# Properties predicted by machine learning for possibly hypothetical materials

[ML-r2SCAN on a learned potential's paths] LaCo2As2 in I4/mmm, Co migration by the interstitial mechanism, path: the easiest: diffusion energy barrier = 0.71 eV
[ML-r2SCAN on a learned potential's paths] VMnRu4Si2 in R-3m, interstitial vanadium diffusion, path: the easiest: diffusion energy barrier = 1.17 eV
[ML-r2SCAN on a learned potential's paths] ordered HgSe0.5S0.5 in Cmmm, V_S migration, path: the easiest: diffusion energy barrier = 0.87 eV
[ML-r2SCAN on a learned potential's paths] Ag2Zn3 in P-3m1, Zn_i diffusion, path: the easiest: diffusion energy barrier = 0.10 eV
[ML-r2SCAN on a learned potential's paths] AlSi2 in P6422, V_Si migration, path: the easiest: diffusion energy barrier = 0.35 eV
[ML-r2SCAN on a learned potential's paths] Mn5Al3 in Cmmm, V_Mn migration, path: the easiest: diffusion energy barrier = 0.94 eV
[ML-HSE06 on a learned potential's paths] CsTmO2 in P63/mmc, V_O migration, ion charge: -2, path: the easiest: diffusion energy barrier = 1.12 eV
[ML-r2SCAN+U on a learned potential's paths] AgNiO2 in R-3m, V_O migration, path: the easiest: diffusion energy barrier = 1.61 eV
[ML-HSE06 on a learned potential's paths] Sc(NO3)3·5H2O in P-1, V_O migration, ion charge: -2, path: the easiest: diffusion energy barrier = 0.80 eV
[ML-r2SCAN on a learned potential's paths] CdCu2O4 in I41/a, V_Cd migration, ion charge: 2, path: the easiest: diffusion energy barrier = 1.41 eV
[ML-r2SCAN+U on a learned potential's paths] Sr3BMn2Ta2O12 in P1, V_Sr migration, ion charge: 2, path: the easiest: diffusion energy barrier = 3.08 eV
[ML-r2SCAN on a learned potential's paths] CaSn3Ge2O11 in R-3c, V_O migration, ion charge: -2, path: the easiest: diffusion energy barrier = 0.87 eV
[ML-r2SCAN on a learned potential's paths] Ti9Mn3CuBN in Pm-3m, Mn migration by the vacancy mechanism, path: the easiest: diffusion energy barrier = 1.95 eV
[ML-r2SCAN on a learned potential's paths] SrTeGeO5 in P-1, V_Sr migration, ion charge: 2, path: the easiest: diffusion energy barrier = 2.07 eV
[ML-HSE06 on a learned potential's paths] CuAlS2 in I-42d, Cu migration by the interstitial mechanism, charge: 1, path: the easiest: diffusion energy barrier = 0.09 eV
[ML-r2SCAN on a learned potential's paths] GeZn4O5 in I-4m2, V_Zn migration, ion charge: 2, path: the easiest: diffusion energy barrier = 0.84 eV
[ML-r2SCAN on a learned potential's paths] CaSc4NbPdPt in P2, V_Sc migration, path: the easiest: diffusion energy barrier = 0.78 eV
[ML-HSE06 on a learned potential's paths] Sr5Sb3F in I4/mcm, V_Sr migration, ion charge: 2, path: the easiest: diffusion energy barrier = 0.75 eV
[ML-r2SCAN on a learned potential's paths] Sr3Fe2O6 in I4/mmm, Sr_i diffusion, ion charge: 2, path: the easiest: diffusion energy barrier = 0.87 eV
[ML-HSE06 on a learned potential's paths] La5W2O12 in C2/m, La_i diffusion, ion charge: 3, path: the easiest: diffusion energy barrier = 1.92 eV
[ML-r2SCAN on a learned potential's paths] Sr2Sn3O5 in Cmmm, O migration by the interstitial mechanism, charge: -2, path: the easiest: diffusion energy barrier = 0.67 eV
[ML-r2SCAN on a learned potential's paths] Sn3AsSe4 in I-42m, Sn migration by the vacancy mechanism, path: the easiest: diffusion energy barrier = 0.73 eV
[ML-HSE06 on a learned potential's paths] AlTaO4 in I41/a, V_Ta migration, ion charge: 2, path: the easiest: diffusion energy barrier = 3.42 eV
[ML-r2SCAN on a learned potential's paths] BaP4Te2 in Pnma, V_Te migration, ion charge: 3, path: the easiest: diffusion energy barrier = 0.93 eV
[ML-r2SCAN on a learned potential's paths] SrTa4O11 in P6322, V_Sr migration, ion charge: 2, path: the easiest: diffusion energy barrier = 2.36 eV
[ML-r2SCAN on a learned potential's paths] ordered Tc4Ge0.5Si0.5 in Amm2, Si_i diffusion, path: the easiest: diffusion energy barrier = 1.03 eV
[ML-r2SCAN on a learned potential's paths] La2TlAg in P21/m, V_La migration, path: the easiest: diffusion energy barrier = 0.70 eV
[ML-r2SCAN on a learned potential's paths] Sr4Zr3TiO12 in I4mm, Sr_i diffusion, ion charge: 2, path: the easiest: diffusion energy barrier = 0.65 eV
[ML-r2SCAN on a learned potential's paths] Ca4Ta11Co21Si33 in Cmce, Si_i diffusion, path: the easiest: diffusion energy barrier = 1.44 eV
[ML-r2SCAN on a learned potential's paths] Pt2Si in I4/mcm, V_Pt migration, path: the easiest: diffusion energy barrier = 1.60 eV
[ML-r2SCAN+rVV10 on a learned potential's paths] MgCd2Se3 in Cmc21, V_Se migration, ion charge: 1, path: the easiest: diffusion energy barrier = 1.03 eV
[ML-r2SCAN on a learned potential's paths] BaAc2Sn2B14O27 in C2, V_Ba migration, ion charge: 2, path: the easiest: diffusion energy barrier = 2.47 eV